Estimated by a model fitted to DFT

formula	theory	remark	interface separation energy [J/m²]
cubic yttrium dihydride (111)/rhombohedral Y$_{6}$WO$_{12}$ (11$\bar{2}$0) interface	estimated r2SCAN+rVV10	this method failed a lab check: work of separation	0.8